# Surrogate-model predictions for real and hypothetical materials (not first-principles results)

Q: What does ML-r2SCAN+rVV10 with HSE06 band edges give for the cubic Na₂S(111)/orthorhombic MoO₃(100) interface?
A: The valence offset (film less substrate) is 2.34 eV.

Q: What does ML-r2SCAN+rVV10 give for AlZnS2Br2Cl [I-42m]?
A: The hole mass is 3.04 m_e.

Task: estimate the ML-DFT (r2SCAN) result for Cs₂Na₁₃SiBiS₁₁ [P1̄].
Answer: shear modulus 13.6 GPa

Q: What does ML-DFT (r2SCAN) give for CsKHfUAg₂S₆ [P4̄]?
A: The hole mass is 6.2 m_e.